Values estimated by a neural network (not calculations).

AIS [Pna2₁], interstitial C atom (Cᵢ); an ML model of the study of a defect (r2SCAN, against HSE06's band edges) (remark: further charges may be stable); defect formation enthalpy at mid-gap EF under the growth conditions most favourable to the defect: 3.76 eV
La₂BiO₂(101)/GaP(110), coincidence cell 2; ML-r2SCAN+rVV10 (remark: this method failed a lab check); work of separation: 0.85 J/m^2
C₂₆H₂₂O₁₀ [P1̄]; ML-DFT-HSE06; electronic contribution to the dielectric constant: 2.96
Te-Sb-Se glass (27 at.% Sb and 12 at.% Se, balance Te); ML-r2SCAN+D3 (remark: a learned potential made the glass); ΔEf: -0.01 eV atom⁻¹
YB12 on In2AsP(110); ML-DFT-r2SCAN; areal energy density of the interface: 1.63 J/m^2
Ti4MnN2 [Cmcm], neutral N vacancy, N-rich; ML-DFT-r2SCAN; formation energy: 4.35 eV
germanium tin zinc tungsten oxide glass (Sn/(Ge+Sn+Zn+W) = 0.34, Zn/(Ge+Sn+Zn+W) = 0.16, W/(Ge+Sn+Zn+W) = 0.14); ML-r2SCAN+rVV10 (remark: a learned potential made the glass); Young's modulus: 77 GPa
Ru(101̄1)–1L-GaSe interface; ML-r2SCAN+rVV10 with HSE06 band edges (remark: this method failed a lab check); n-type Schottky barrier: 0.96 eV
C12H12EuNaO12 [C2221]; ML-DFT-HSE06; estimated band gap: 2.29 eV
RhVO₃ [R3̄]; ML-r2SCAN+U; E_f: -1.76 eV atom⁻¹
NaMgInF₆ [P3̄1c]; ML-r2SCAN+rVV10; conduction-band effective mass: 0.64 m_e
MgCd3Te4 [P-43m]; ML-DFT-r2SCAN; electronic contribution to the dielectric constant: 6.69
Rb₃Na₃Te₂O [P2]; ML-r2SCAN+rVV10; compression modulus: 20.3 GPa
Cu₂WS₇ [Cm]; ML-G0W0 with spin-orbit coupling; estimated band gap: 2.24 eV
RbSnP2S7 [C2]; ML-r2SCAN+rVV10; estimated band gap: 0.04 eV
Sr₃GaSb₃ [C2/m], temp. 300 K; ML-r2SCAN+rVV10; isotopically pure lattice thermal conductivity: 1.18 W/m-K